Throughout this document, values are a machine-learned model's estimates of what the named functional would produce, not calculations or measurements. Some random noise has been added.

Density functional theory with surrogate DFT-HSE06 puts the pair binding energy (neutral defects, positive if bound) for a Ru interstitial defect complexed with a Ta interstitial defect in diamond-cubic germanium at 1.8 eV.
Using surrogate DFT-HSE06, we find that the sequential binding energy (energy with which the preformed neutral cluster holds one further neutral interstitial) for the defect in diamond-cubic Ge (Fd-3m) made by adding the Al_i defect to a single Be3V defect is about 3.2 eV.
Turning to the Mg_Si–Sc_Si center in diamond cubic Si (Fd-3m), the surrogate DFT-HSE06 binding energy (positive if they attract) (between neutral defects) amounts to 2.4 eV.
Entry for a single nickel interstitial held at the vacancy-dopant cluster Ge3V in diamond cubic Si (Fd-3m): surrogate DFT-HSE06 incremental binding energy (separate cluster and interstitial minus the combined complex, all neutral) = about 3.23 eV.
The table lists the surrogate DFT-HSE06 binding energy of the added interstitial for an interstitial sodium atom attached to the SV cluster in silicon-I (remark: all defects neutral) as about 2.5 eV.
Using surrogate DFT-HSE06, we find that the Eb (neutral pair from neutral constituents, positive = bound) for Nb on Ge's site next to interstitial Ag in diamond-cubic Ge (Fd-3m) is about 2.06 eV.
With the surrogate DFT-HSE06 functional, the stepwise interstitial binding energy for the vacancy-dopant cluster Al2V in diamond cubic silicon (Fd-3m) after capturing the zirconium interstitial (remark: all defects neutral) works out to 1.9 eV.
The interstitial-to-cluster binding energy for silicon-I containing an extra hydrogen atom between lattice sites attached to a vacancy whose nearest neighbours include one Bi (remark: all defects neutral), according to surrogate DFT-HSE06, is 2.08 eV.
Surrogate DFT-HSE06 predicts the binding energy for neutral defects (positive if bound) for a complex of Nb replacing Si and C replacing Ge (Nb_{Si}–C_{Ge}) in zinc-blende Si₀.₅Ge₀.₅ (alloy with ordered site occupancy) to be 1.7 eV.
Density functional theory with surrogate DFT-HSE06 puts the Eb (neutral pair from neutral constituents, energy cost of separating the pair) for the In-Zn pair (In(Ge)–Zn(i)) in zinc-blende Si0.5Ge0.5 (ordered alloy structure) at 1.5 eV.
Using surrogate DFT-HSE06, we find that the binding energy (positive if they attract) (between neutral defects) for a pair made of a substitutional S dopant and a substitutional S dopant (S_Ge–S_Ge) in germanium is 2.13 eV.
Note on a C–B defect pair (Cᵢ–B_Si) in zinc-blende SiGe (ordered alloy phase): complex binding energy (positive = bound) for neutral defects with surrogate DFT-HSE06 is 1.44 eV.
Density functional theory with surrogate DFT-HSE06 puts the E_bind for neutral pair from neutral constituents (> 0 is attractive) for the Cu_{Ge}–Cᵢ pair in α-germanium at 1.9 eV.
For one lithium atom in an interstitial position trapped by a dopant-vacancy complex of composition BiV in diamond-cubic Ge (Fd-3m), surrogate DFT-HSE06 gives the interstitial trapping energy (energy before capture minus energy after, neutral charge states throughout) as about 1.15 eV.
